Machine-learning estimates, not calculations

formula  method  remark  work of separation [J/m²]
Pbcn W2C(101) on Pm-3n Mo3Ga(111)  surrogate r²SCAN+rVV10  -  5.3
RuTe2(111) (Pa-3)/Bi2Te3(0001) (R-3m) stack  surrogate r²SCAN+rVV10  -  0.41
P-4m2 AlGaAs2(100) [zincblende (110)] on I-42d AgInS2(110)  surrogate r²SCAN+rVV10  -  1.63
Rh(111) (Fm-3m)/Cr5B3(001) (I4/mcm) stack  surrogate r²SCAN+rVV10  -  6.2
Zr(0001) on top of Mo-terminated Mo2B(001)  surrogate r²SCAN+rVV10  this method has passed no lab check, and failed one on pairs that react  4.61
Pbca HfO2(001) on I4/mmm Ba2ZrS4(001)  surrogate r²SCAN+rVV10  -  0.87
R-3m HgIn(01-12) on Pn-3m Ag2O(100)  surrogate r²SCAN+rVV10  this method failed a lab check: work of separation  1.94
NbN(10-10) (P-6m2)/MgMoN2(0001) (P6_3/mmc) stack  surrogate r²SCAN+rVV10  this method failed a lab check: work of separation  2.28
MgTe(10-10) (P6_3mc)/Se(10-10) (P3_121) stack  surrogate r²SCAN+rVV10  -  0.26
Pt2B(10-10) (P6_3/mmc)/ThRh3(110) (Pm-3m) stack  surrogate r²SCAN+rVV10  -  4.16
Im-3m W(111) on I41/a BaAu2O4(110)  surrogate r²SCAN+rVV10  this method failed a lab check: work of separation  3.16
Ir3Ge7(100) (Im-3m)/V8N(100) (P4_2/mnm) stack  surrogate r²SCAN+rVV10  -  3.95
Nb3Si2(100) (P4/mbm)/Na(110) (Im-3m) stack  surrogate r²SCAN+rVV10  -  1.23
Ru(0001) on Al-ended Ti2AlC(0001) (211 MAX structure)  surrogate r²SCAN+rVV10  this method has passed no lab check, and failed one on pairs that react  4.56
Zr5Al3C(10-10) (P6_3/mcm)/Na(100) (Im-3m) stack  surrogate r²SCAN+rVV10  -  1.18
FePt(001) (P4/mmm)/Mo5Si3(100) (I4/mcm) stack  surrogate r²SCAN+rVV10  -  5.12